Surrogate-model predictions

Al(111) on a HfO$_2$(−111) (baddeleyite structure) substrate by surrogate r2SCAN+rVV10 (remark: this method failed a lab check: a work of adhesion's change between two substrates) -> interfacial cleavage energy 0.97 J/m2
tetragonal BaNb$_4$O$_6$(001)/cubic LaN(100) stack by surrogate r2SCAN+rVV10 (remark: this method failed a lab check: work of separation) -> work of separation (WoS) 1.62 J/m2
Be(0001) on a Li$_3$PO$_4$(010) (lithiophosphate structure) substrate by surrogate r2SCAN+rVV10 (remark: this method failed a lab check: a work of adhesion's change between two substrates) -> interfacial cleavage energy 0.66 J/m2
cubic HfRu(100)/SiO$_2$(001) [P4$_1$2$_1$2] stack by surrogate r2SCAN+rVV10 (remark: this method failed a lab check: work of separation) -> work of separation (WoS) 2.98 J/m2
tetragonal YSi$_2$(001)/tetragonal BaTiO$_3$(100) stack by surrogate r2SCAN+rVV10 (remark: this method failed a lab check: work of separation) -> work of separation (WoS) 1.64 J/m2
hexagonal AuSn(0001)/bcc V(100) stack by surrogate r2SCAN+rVV10 -> work of separation (WoS) 3.39 J/m2
Pm-3m SrMg(110) on R-3c AlF3(10-14) by surrogate r2SCAN+rVV10 (remark: this method failed a lab check: work of separation) -> work of separation (WoS) 1.06 J/m2
tetragonal V$_3$B$_2$(110)/cubic BaZrO$_3$(110) stack by surrogate r2SCAN+rVV10 (remark: this method failed a lab check: work of separation) -> work of separation (WoS) 2.6 J/m2